Neural-network predictions for possibly hypothetical materials (not first-principles results).

compound  space group  case  theory  remark  result
monoclinic Zr4AlZn5Au2  C2/m  (100) face  ML-r²SCAN  -  r²SCAN adsorption energy of H -0.72 eV
tetragonal LiAuGa2Te4  I-42m  -  ML-HSE  -  predicted band gap 0.77 eV
amorphous Si24.5Ca10Al2.6O62.9  -  -  ML-r²SCAN  a learned potential made the glass  static relative permittivity ε_r 6.52
SmIr3B2  P6/mmm  -  ML-r²SCAN  4f levels left out  predicted band gap 0.00 eV
amorphous Si26.7Sc6Mg2.5O64.9  -  -  ML-HSE  a learned potential made the glass  predicted bandgap with tail states 5.71 eV
rhombohedral H2BaO2  R-3m  -  ML-r2SCAN+rVV10  -  bulk modulus K 40.4 GPa
triclinic In3Al8BiP12  P1  -  ML-r²SCAN  -  bulk modulus K 77 GPa
amorphous germanium-silicon-arsenic-sulfur (7 at.% Ge, 19 at.% Si, 19 at.% As and 55 at.% S)  -  -  ML-HSE  a learned potential made the glass  predicted band gap (tail states excluded) 2.88 eV
triclinic Nb4VMg8  P-1  -  ML-GGA-PBEsol  -  intrinsic resistivity at 300 K 57 μΩ cm
Cmcm ScGe(010) on R-3m CuGaO2(01-12)  -  -  ML-r2SCAN+rVV10 with HSE06 band edges  this method failed a lab check  electron barrier height 0.53 eV
palladium (Pd)  -  Ta at infinite dilution  ML-r²SCAN  -  heat of solution ΔH_sol from the pure element -2.93 eV
orthorhombic Ta7In14Sn2Ge  Fmmm  (010) face  ML-r²SCAN  -  electron work function 4.15 eV